Ta2Ni3S8 [Pbam], Ti on Ta's site, in the growth that favours it most; ML-r2SCAN with HSE06 band edges (remark: further charges may be stable); midgap formation energy 0.57 eV
monoclinic CaBiBS4 [C2/m], Cl at the S position (Cl_S), growth conditions most conducive to defect formation; ML-r2SCAN+rVV10 with HSE06 band edges (remark: further charges may be stable); midgap formation energy 0.35 eV
monoclinic Li2Cu2HfS4 [C2/m], Y at the Cu position (Y_Cu), growth conditions most conducive to defect formation; ML-r2SCAN+rVV10 with HSE06 band edges (remark: further charges may be stable); midgap formation energy 2.23 eV
hexagonal InSb [P63mc], interstitial H atom (H_i), growth conditions most conducive to defect formation; ML-r2SCAN+rVV10 with HSE06 band edges (remark: further charges may be stable); midgap formation energy 1.80 eV
trigonal LiScS2 [P3m1], Li self-interstitial (Li_i), growth conditions most conducive to defect formation; ML-r2SCAN with HSE06 band edges (remark: further charges may be stable); midgap formation energy -0.47 eV
Rb2Cu2ThS4 [C2/m], Mo on Th's site, in the growth that favours it most; ML-r2SCAN+rVV10 with HSE06 band edges (remark: further charges may be stable); midgap formation energy 1.19 eV
rhombohedral KSbS2 [R-3m], Sb self-interstitial (Sb_i), growth conditions most conducive to defect formation; ML-r2SCAN+rVV10 with HSE06 band edges (remark: further charges may be stable); midgap formation energy 1.91 eV
MgAl3SiP5 [P21], Al vacancy, in the growth that favours it most; ML-r2SCAN with HSE06 band edges (remark: further charges may be stable); midgap formation energy 3.47 eV
Bi6WO12 [R-3], Re on W's site, in the growth that favours it most; ML-r2SCAN+rVV10 with HSE06 band edges (remark: further charges may be stable); midgap formation energy 0.03 eV
monoclinic YBiTe3 [P21/m], interstitial H atom (H_i); an ML model of the study of a defect (r2SCAN+rVV10, against HSE06's band edges) (remark: further charges may be stable); formation energy of the defect with the Fermi level at mid-gap, under growth conditions that favour it 1.59 eV
monoclinic ZnV2O6 [C2/c], Mg at the Zn position (Mg_Zn); an ML model of the study of a defect (r2SCAN, against HSE06's band edges) (remark: further charges may be stable); formation energy of the defect with the Fermi level at mid-gap, under growth conditions that favour it 0.13 eV
wurtzite-stannite Cu2HgSiSe4, P at the Si position (P_Si), growth conditions most conducive to defect formation; ML-r2SCAN with HSE06 band edges (remark: further charges may be stable); midgap formation energy 1.07 eV
tetragonal BiAl2S4 [P4/nnc], F at the S position (F_S), growth conditions most conducive to defect formation; ML-r2SCAN with HSE06 band edges (remark: further charges may be stable); midgap formation energy 1.17 eV
ZnAs2 [P43212], Au on As's site, in the growth that favours it most; ML-r2SCAN with HSE06 band edges (remark: further charges may be stable); midgap formation energy 1.57 eV
orthorhombic As2S3 [Pnma], interstitial Ga atom (Ga_i), growth conditions most conducive to defect formation; ML-r2SCAN+rVV10 with HSE06 band edges (remark: further charges may be stable); midgap formation energy 1.41 eV
rhombohedral Ba3BeO4 [R-3c], interstitial K atom (K_i), growth conditions most conducive to defect formation; ML-r2SCAN with HSE06 band edges (remark: further charges may be stable); midgap formation energy 1.83 eV
rhombohedral La6WO12 [R-3], vacant O site (Va_O), growth conditions most conducive to defect formation; ML-r2SCAN with HSE06 band edges (remark: further charges may be stable); midgap formation energy -0.63 eV
BaZn2Si2O7 [Cmcm], Cs on Zn's site, in the growth that favours it most; ML-r2SCAN with HSE06 band edges (remark: further charges may be stable); midgap formation energy 2.83 eV
orthorhombic BaIn2Se4 [Fddd], vacant Ba site (Va_Ba), growth conditions most conducive to defect formation; ML-r2SCAN+rVV10 with HSE06 band edges (remark: further charges may be stable); midgap formation energy 1.23 eV
monoclinic NbON [P21/c], O-on-N antisite (O_N), growth conditions most conducive to defect formation; ML-r2SCAN with HSE06 band edges (remark: further charges may be stable); midgap formation energy -0.83 eV
CaSe [Fm-3m], La on Ca's site, in the growth that favours it most; ML-r2SCAN+rVV10 with HSE06 band edges (remark: further charges may be stable); midgap formation energy -0.69 eV
monoclinic SiTeBr2 [C2/c], Al at the Si position (Al_Si); an ML model of the study of a defect (r2SCAN+rVV10, against HSE06's band edges, with one trapped carrier's self-interaction removed) (remark: further charges may be stable); formation energy of the defect with the Fermi level at mid-gap, under growth conditions that favour it 0.45 eV
orthorhombic Cu2ZnGeO2S2 [Pmn21], vacant S site (Va_S), growth conditions most conducive to defect formation; ML-r2SCAN with HSE06 band edges (remark: further charges may be stable); midgap formation energy 1.45 eV
tetragonal KBaAuTe [P4/nmm], interstitial Li atom (Li_i); an ML model of the study of a defect (r2SCAN, against HSE06's band edges) (remark: further charges may be stable); formation energy of the defect with the Fermi level at mid-gap, under growth conditions that favour it 0.23 eV
triclinic Cs4Cr2S5 [P-1], vacant S site (Va_S), growth conditions most conducive to defect formation; ML-r2SCAN+rVV10 with HSE06 band edges (remark: further charges may be stable); midgap formation energy 1.20 eV
tetragonal Zn2GeSiAs4 [I-4], vacant As site (Va_As), growth conditions most conducive to defect formation; ML-r2SCAN with HSE06 band edges (remark: further charges may be stable); midgap formation energy 2.08 eV
tetragonal Zn2SnSiAs4 [I-4], vacant As site (Va_As), growth conditions most conducive to defect formation; ML-r2SCAN with HSE06 band edges (remark: further charges may be stable); midgap formation energy 1.87 eV
orthorhombic Ca2ZnO3 [Pnma], Ca self-interstitial (Ca_i), growth conditions most conducive to defect formation; ML-r2SCAN with HSE06 band edges (remark: further charges may be stable); midgap formation energy 4.28 eV
orthorhombic ZrSnTe4 [Cmc21], vacant Te site (Va_Te), growth conditions most conducive to defect formation; ML-r2SCAN+rVV10 with HSE06 band edges (remark: further charges may be stable); midgap formation energy 1.30 eV
NaGa2Hf2N5 [P63mc], O on N's site, in the growth that favours it most; ML-r2SCAN with HSE06 band edges (remark: further charges may be stable); midgap formation energy -0.23 eV
KMg2(HCrO4)(CrO4) [P-1], interstitial O, in the growth that favours it most; ML-r2SCAN with HSE06 band edges (remark: further charges may be stable); midgap formation energy 2.48 eV
CsZnIn2As3 [P42/mmc], interstitial H; an ML model of the study of a defect (r2SCAN+rVV10, against HSE06's band edges) (remark: further charges may be stable); formation energy of the defect with the Fermi level at mid-gap, under growth conditions that favour it 1.28 eV